compound & method & remark & work of separation [J/m²] \\
\hline
Fm-3m HfN(100)/P3_121 GeO2(01-11), fit 2 & ML-r2SCAN+rVV10 & this method failed a lab check & 3.19 \\
P6_3/mmc Ru(10-10)/I-42d CuGaS2(110) & ML-r2SCAN+rVV10 & this method failed a lab check & 2.50 \\
Pa-3 SrN2O6(100)/Pm-3m ScF3(110) & ML-r2SCAN+rVV10 & this method failed a lab check & 0.80 \\
Fm-3m Ca(111)/Fm-3m PtSn2(110) & ML-r2SCAN+rVV10 & this method failed a lab check & 2.01 \\
R-3m RbPrSe2(10-14)/Fm-3m Ar(100), fit 2 & ML-r2SCAN+rVV10 & this method failed a lab check & 0.16 \\
P-3m1 SiTe2(01-11)/I4_1/amd HfSiO4(110) & ML-r2SCAN+rVV10 & this method failed a lab check & 0.35 \\
P4_2/mbc SeO2(100)/F-43m BeSe(110), fit 2 & ML-r2SCAN+rVV10 & this method failed a lab check & 0.38 \\
Fd-3m Bi2Ru2O7(111)/P4/mmm CoPt(100) & ML-r2SCAN+rVV10 & this method failed a lab check & 2.56 \\